Surrogate-model predictions for known or invented materials:

At the ML-r2SCAN+rVV10 level, C₁₁H₂₁AuCl₄N₂ (space group Cmc2₁) shows an electron band mass of 2.4 m_e.
At the ML-r2SCAN+U level, La2NiOsO6 (space group R-3) shows an electron band mass of 3 m_e.
At the ML-r2SCAN+U+rVV10 level, cobalt dioxide (space group Imma) shows an electron band mass of 3 m_e.
According to ML-DFT-r2SCAN, Ti₂Fe₃As₂ (space group R3m) has an electron band mass of 4 m_e.
At the ML-DFT-r2SCAN level, SrLa₂F₈ (space group Cm) shows an electron band mass of 26 m_e.
According to ML-DFT-r2SCAN, La₂BiScO₆ (space group P4/nbm) has an electron band mass of 0.7 m_e.
At the ML-r2SCAN+rVV10 level, thallium cadmium fluoride (space group Pnma) shows an electron band mass of 0.7 m_e.
According to ML-r2SCAN+rVV10, Mg₁₆Si₃CI₁₆ (space group C2/m) has an electron band mass of 0.5 m_e.
According to ML-r2SCAN+rVV10, Cs₃Al₂As₃ (space group P2₁/m) has an electron band mass of 0.6 m_e.
At the ML-r2SCAN+rVV10 level, C₄H₄Br₂O₂ (space group Pbca) shows an electron band mass of 4 m_e.
At the ML-r2SCAN+U level, Lu₂Mn₂O₅ (space group Pnnm) shows an electron band mass of 0.4 m_e.
According to ML-DFT-r2SCAN, BaRa₃Cl₈O₂₄ (space group Cm) has an electron band mass of 9 m_e.
According to ML-r2SCAN+rVV10, C4H10N4O2 (space group C2/c) has an electron band mass of 4 m_e.
According to ML-DFT-r2SCAN, CoRhF₆ (space group Cc) has an electron band mass of 9 m_e.
According to ML-r2SCAN+U, BiIr₂PaO₈ (space group I4̄m2) has an electron band mass of 4 m_e.
At the ML-r2SCAN+U level, CaCu2Sc2O6 (space group C2/m) shows an electron band mass of 5 m_e.
According to ML-r2SCAN+rVV10, CdGaAlTeSe₃ (space group P1) has an electron band mass of 0.20 m_e.
According to ML-r2SCAN+U, FePtInO₅ (space group P2₁) has an electron band mass of 2.7 m_e.
At the ML-r2SCAN+rVV10 level, C₆H₁₄BrNO₅ (space group P2₁) shows an electron band mass of 6 m_e.
According to ML-DFT-r2SCAN, Na₄SnSe₄ (space group Pnma) has an electron band mass of 0.3 m_e.
At the ML-r2SCAN, without spin-orbit coupling, over all directions level, C₁₃H₁₁N₃O (space group P1̄) shows an electron band mass of 6 m_e.
At the ML-r2SCAN+rVV10 level, K₅AgBr₄ (space group I4/mmm) shows an electron band mass of 0.5 m_e.
According to ML-r2SCAN+rVV10, RbHgSbSe3 (space group P21/c) has an electron band mass of 0.5 m_e.
According to ML-r2SCAN+rVV10, C22H22ZnN8O6S2 (space group P-1) has an electron band mass of 8 m_e.